Estimates, from a fitted model

Columns: ML-estimated bulk modulus B [gigapascals]; ML-estimated thermal conductivity [W/(m K)]; ML-estimated enthalpy of formation [eV/atom]; ML-estimated average volume per atom [Å³/atom]; ML-estimated Debye temperature θ_D [K]
P<sub>2</sub>S<sub>3</sub>, 13.7 2.91 -0.25 23.1 226
Cs<sub>3</sub>K<sub>3</sub>NbBrO<sub>5</sub>, 28.1 0.70 -2.13 25.4 193
Ca<sub>3</sub>Cr<sub>6</sub>Sb<sub>2</sub>O<sub>15</sub>, 146 2.53 -2.44 11.34 534
CeTiIn<sub>5</sub>, 73 18.8 -0.40 23.8 226
FePtO2, 222 93 -1.09 11.26 390
cubic Au<sub>0.98</sub>Nb<sub>0.02</sub> [Im-3m], 168 141 0.01 16.98 161
GdLaO<sub>3</sub>, 135 2.12 -3.78 15.52 384
TbAl3, 75 37.5 -0.46 19.54 391
NaTeI<sub>5</sub>, 10.8 0.445 -0.47 40.9 109
Eu<sub>2</sub>Sb<sub>2</sub>Mg, 40.4 1.23 -1.10 31.2 210
FeSb, 84 5.6 -0.08 17.70 315
P<sub>0.8645</sub>Ge<sub>0.0455</sub>Se<sub>2</sub>, 14.8 1.88 -0.10 27.6 158
Al<sub>6</sub>Zn<sub>5</sub>S<sub>14</sub>, 71 3.06 -1.22 18.91 372
Sr3Sb4O, 38.1 1.15 -1.28 30.3 207
GdSc<sub>4</sub>In<sub>21</sub>Ir<sub>11</sub>, 127 14.7 -0.49 19.72 246
Cs<sub>0.97</sub>Rb<sub>0.03</sub>H, 8.1 1.46 -0.29 32.5 137